Approximate values from a learned model for possibly hypothetical materials (not calculations)

crystal  symmetry  system  theory  remark  result
Gd2NiAs2  P63/mmc  (11-20) face  ML-r2SCAN  -  surface energy 1.30 J m-2
Sr4Zr3TiO12  I4mm  O migration by the vacancy mechanism, charge: -2, path: the easiest  ML-HSE06 on a learned potential's paths  -  migration energy ΔEm 0.57 eV
amorphous As40Si7Se53  -  -  ML-r²SCAN+D3  a learned potential made the glass  ΔEf -0.08 eV per atom
KHgTeO3  R-3m  (0001) face  ML-r2SCAN  -  ionisation energy 4.65 eV
Sc2OsC2  Pnma  Os interstitial migration, path: the easiest  ML-r²SCAN on a learned potential's paths  -  migration energy ΔEm 1.01 eV
amorphous Hf44Nb31Zr25 oxynitride with 50% N  -  -  ML-r²SCAN+rVV10  a learned potential made the glass  mass density 7.47 g/cm3
Ta2Mn3Ge  P63/mmc  -  ML-r2SCAN  without LO-TO splitting  highest optical phonon frequency at Γ 355 cm-1
amorphous Y60Si40 oxynitride with 33% N  -  -  ML-r2SCAN  a learned potential made the glass  static dielectric constant ε0 15.1
I4/mmm Bi2O2Se(101) on P-3m1 Ba3MgNb2O9(01-11)  -  -  ML-r²SCAN+rVV10 with HSE06 band edges  -  valence band discontinuity ΔEv (positive if higher in Bi2O2Se) 1.82 eV
ZrIr5Rh4  P4/m  -  ML-r2SCAN  -  estimated band gap 0.00 eV
La3AsSe6  Cmc21  -  ML-HSE06  -  estimated band gap 2.01 eV
AuSeF  P21/m  Au_Se  ML-HSE06  further charges may be stable  (0/-1) defect level above the top of the valence band 0.93 eV